{"formula": "amorphous Al55Hf28Si17 oxynitride with 45% N", "xc": "ML-r²SCAN+rVV10", "remark": "a learned potential made the glass", "E-modulus [GPa]": 172}
{"formula": "amorphous Hf-Si-La-O (cation ratio Hf:Si:La = 62:22:16)", "xc": "ML-r²SCAN+rVV10", "remark": "a learned potential made the glass", "E-modulus [GPa]": 113}